Estimates for ideal, clean interfaces

surrogate r2SCAN+rVV10 gives fcc Al(100) on an orthorhombic OsP2(101) substrate (remark: this method failed a lab check: work of separation) a W_sep of 2.53 J m⁻².